Estimated by a model fitted to DFT

Fm-3m ZrC(100) on P42/mnm ZnF2(101) by estimated r2SCAN+rVV10 (remark: this method failed a lab check: work of separation) → work of interfacial separation 1.21 J/m^2
CrB(010) deposited on MgS(100) by estimated r2SCAN+rVV10 (remark: this method failed a lab check: work of separation) → work of interfacial separation 1.44 J/m^2
TaTe4(100) deposited on Ca4Sb2O(001) by estimated r2SCAN+rVV10 (remark: this method failed a lab check: work of separation) → work of interfacial separation 0.45 J/m^2
I41/amd Sn(101) on P-3m1 Nd2O3(0001) by estimated r2SCAN+rVV10 (remark: this method failed a lab check: work of separation) → work of interfacial separation 0.59 J/m^2
film of Pt(111) on Ti-terminated 312 MAX-type Ti3SiC2(0001) by estimated r2SCAN+rVV10 (remark: this method has passed no lab check, and failed one on pairs that react) → work of separation (WoS) 6.2 J/m^2
Ni2Si(001) deposited on DyH2(111) by estimated r2SCAN+rVV10 → work of interfacial separation 2.56 J/m^2
RhSi(110) deposited on Ta(110) by estimated r2SCAN+rVV10 → work of interfacial separation 4.35 J/m^2
LaCu2(10-10) deposited on RbNdSe2(10-14) by estimated r2SCAN+rVV10 (remark: this method failed a lab check: work of separation) → work of interfacial separation 1.09 J/m^2
BaZrO3(110) deposited on Ba2BiSbO6(11-20) by estimated r2SCAN+rVV10 → work of interfacial separation 2.41 J/m^2
Be(10-10) deposited on LaOS(110) by estimated r2SCAN+rVV10 (remark: this method failed a lab check: work of separation) → work of interfacial separation 1.01 J/m^2
ZrN(100) deposited on Ni3Ge(111) by estimated r2SCAN+rVV10 → work of interfacial separation 2.66 J/m^2
P63/mmc Ta2GaC(0001) on Pm-3m ScF3(110) by estimated r2SCAN+rVV10 (remark: this method failed a lab check: work of separation) → work of interfacial separation 1 J/m^2
PbF2(110) deposited on NaHF2(01-12) by estimated r2SCAN+rVV10 → work of interfacial separation 0.38 J/m^2
ZrTe5(021) deposited on CuSe2(001) by estimated r2SCAN+rVV10 → work of interfacial separation 0.27 J/m^2
P63/mmc CaIn2P2(0001) on Fm-3m K2S(111) by estimated r2SCAN+rVV10 → work of interfacial separation 0.34 J/m^2
Cmc21 Ag2GeS3(100) on P-3m1 SrMg2Bi2(10-11) by estimated r2SCAN+rVV10 → work of interfacial separation 0.69 J/m^2
TiRe(111) deposited on Ta5N6(0001) by estimated r2SCAN+rVV10 → work of interfacial separation 4.19 J/m^2
PtSn(10-10) deposited on Gd2BiO2(101) by estimated r2SCAN+rVV10 → work of interfacial separation 1.1 J/m^2
ScPd3(100) deposited on Mo(100) by estimated r2SCAN+rVV10 → work of interfacial separation 4.02 J/m^2
Tl(10-10) deposited on ZrGe(010) by estimated r2SCAN+rVV10 → work of interfacial separation 1.37 J/m^2
Ba2ZnN2(110) deposited on Ga2Te5(100) by estimated r2SCAN+rVV10 → work of interfacial separation 0.5 J/m^2
β-W(110) deposited on Ni3Se2(01-12) by estimated r2SCAN+rVV10 → work of interfacial separation 3.68 J/m^2
bcc W(110) deposited on ZrS3(001) by estimated r2SCAN+rVV10 (remark: this method failed a lab check: work of separation) → work of interfacial separation 2.34 J/m^2
ZnAl2O4(110) deposited on PbS(110) by estimated r2SCAN+rVV10 → work of interfacial separation 0.92 J/m^2
Ir4Si5(100) deposited on PdTe(0001) by estimated r2SCAN+rVV10 → work of interfacial separation 2.25 J/m^2
LuMg(100) deposited on NiSi(001) by estimated r2SCAN+rVV10 → work of interfacial separation 3.74 J/m^2
HgCdTe2(001) [zincblende (100)] deposited on CuGaSe2(110) by estimated r2SCAN+rVV10 → work of interfacial separation 0.25 J/m^2
Cr3C2(001) deposited on ZrB2(0001) by estimated r2SCAN+rVV10 → work of interfacial separation 5.5 J/m^2
AgBr(100) deposited on c-BN(100) by estimated r2SCAN+rVV10 → work of interfacial separation 0.65 J/m^2
Sr(0001) deposited on TaB(001) by estimated r2SCAN+rVV10 → work of interfacial separation 1.96 J/m^2
Ca4Bi2O(001) deposited on CaHBr(001) by estimated r2SCAN+rVV10 → work of interfacial separation 0.19 J/m^2
TmNiSb(110) deposited on B6P(10-11) by estimated r2SCAN+rVV10 → work of interfacial separation 2.81 J/m^2